ML-r2SCAN+rVV10 predicts that cubic CeO2(111) grown on cubic Ge(100) (remark: this method failed a lab check) has an ideal work of separation of 1.3 J/m^2. ML-r2SCAN+rVV10 gives rhombohedral CaCN2(01-12) grown on monoclinic Nb6C5(021) (remark: this method failed a lab check) an ideal work of separation of 1.3 J/m^2. ML-r2SCAN+rVV10 predicts that hexagonal Si3N4(10-10) grown on orthorhombic BaTiO3(100) (remark: this method failed a lab check) has an ideal work of separation of 2.3 J/m^2. ML-r2SCAN+rVV10 predicts that Fm-3m Ag(111) on 4H SiC(0001)B, fit 2 (remark: this method failed a lab check) has an ideal work of separation of 2.2 J/m^2. ML-r2SCAN+rVV10 predicts that rhombohedral Pt2Te3(0001) grown on hexagonal Co(0001), fit 2 (remark: this method failed a lab check) has an ideal work of separation of 1.6 J/m^2. ML-r2SCAN+rVV10 predicts that cubic Xe(100) grown on hexagonal HfB2(0001) (remark: this method failed a lab check) has an ideal work of separation of 0.2 J/m^2. ML-r2SCAN+rVV10 gives Fm-3m PbS(100) on P43212 ZnP2(001) (remark: this method failed a lab check) an ideal work of separation of 0.6 J/m^2. ML-r2SCAN+rVV10 predicts that cubic LiCl(100) grown on TaN(10-10) (P-6m2) (remark: this method failed a lab check) has an ideal work of separation of 0.4 J/m^2. ML-r2SCAN+rVV10 gives loellingite FeAs2(010) grown on tetragonal BaTiO3(100) (remark: this method failed a lab check) an ideal work of separation of 0.6 J/m^2. ML-r2SCAN+rVV10 gives tetragonal Tb2O2Te(101) grown on trigonal CaSb2O6(10-11) (remark: this method failed a lab check) an ideal work of separation of 1.4 J/m^2. ML-r2SCAN+rVV10 gives Fddd TiGe2(010) on I4/mmm Hf3Te2(001) (remark: this method failed a lab check) an ideal work of separation of 0.5 J/m^2. ML-r2SCAN+rVV10 predicts that c-BN(100) grown on Ruddlesden-Popper Ca3Ti2O7(100) (remark: this method failed a lab check) has an ideal work of separation of 2.4 J/m^2.